Approximate values from a learned model

triclinic ordered RbGeSb0.5As0.3P0.2 (space group P-1, triclinic) by ML-r²SCAN+rVV10 -> E_coh (SOC) 2.95 eV/atom
tetragonal Cs6ScBiO6 (space group P-42m, tetragonal) by ML-DFT-r2SCAN -> E_coh (SOC) 3.71 eV/atom
monoclinic Mg4Zr2Ag10Ir5Pt10Rh5 (space group C2/m, monoclinic) by ML-DFT-r2SCAN -> E_coh (SOC) 4.69 eV/atom
tetragonal AlRhPtGa (space group I-4m2, tetragonal) by ML-DFT-r2SCAN -> E_coh (SOC) 5.06 eV/atom
rhombohedral RbIr(VO4)2 (space group R-3, rhombohedral) by ML-DFT-r2SCAN -> E_coh (SOC) 5.22 eV/atom
Sc10In3Te3 (space group P-62m) by ML-DFT-r2SCAN -> E_coh (SOC) 4.04 eV/atom
orthorhombic Cr3Ag3Sb3Te10Se2 (space group Pmm2, orthorhombic) by ML-r²SCAN+rVV10 -> E_coh (SOC) 2.94 eV/atom
hexagonal KAlSe2 (space group P6_3/mmc, hexagonal) by ML-r²SCAN+rVV10 -> E_coh (SOC) 3.70 eV/atom
orthorhombic Tl8Sc2Te (space group Immm, orthorhombic) by ML-r²SCAN+rVV10 -> E_coh (SOC) 2.53 eV/atom
orthorhombic MgAg6Au5 (space group Immm, orthorhombic) by ML-DFT-r2SCAN -> E_coh (SOC) 3.24 eV/atom
Al4Cr3Te4As (space group P63/mmc) by ML-DFT-r2SCAN -> E_coh (SOC) 3.34 eV/atom
tetragonal CaCoIrB2 (space group I-4m2, tetragonal) by ML-DFT-r2SCAN -> E_coh (SOC) 5.60 eV/atom
trigonal InGaHfCl6 (space group P312, trigonal) by ML-r²SCAN+rVV10 -> E_coh (SOC) 3.76 eV/atom
Sc2Sb6MoIrPd (space group Cmmm) by ML-r²SCAN+rVV10 -> E_coh (SOC) 4.28 eV/atom
Au4HfNi5 (space group P4/mmm) by ML-DFT-r2SCAN -> E_coh (SOC) 4.45 eV/atom
monoclinic Rh4Ge3P (space group Pm, monoclinic) by ML-DFT-r2SCAN -> E_coh (SOC) 5.13 eV/atom
monoclinic Pd3CuGa (space group C2/c, monoclinic) by ML-DFT-r2SCAN -> E_coh (SOC) 4.23 eV/atom
Y2Hf3Mg2 (space group R3m) by ML-DFT-r2SCAN -> E_coh (SOC) 4.20 eV/atom
RbZnScCl6 (space group P-31c) by ML-r²SCAN+rVV10 -> E_coh (SOC) 3.69 eV/atom
monoclinic Sr2YHfO6 (space group C2/m, monoclinic) by ML-DFT-r2SCAN -> E_coh (SOC) 6.38 eV/atom
tetragonal Ca2YPt4Ga3 (space group P-4m2, tetragonal) by ML-DFT-r2SCAN -> E_coh (SOC) 4.70 eV/atom
hexagonal Hf3Pd2ZnAl3 (space group P-62m, hexagonal) by ML-DFT-r2SCAN -> E_coh (SOC) 4.86 eV/atom
hexagonal La9YIn2 (space group P6_3/mmc, hexagonal) by ML-DFT-r2SCAN -> E_coh (SOC) 3.83 eV/atom
trigonal AlSiAsTe (space group P3m1, trigonal) by ML-r²SCAN+rVV10 -> E_coh (SOC) 3.71 eV/atom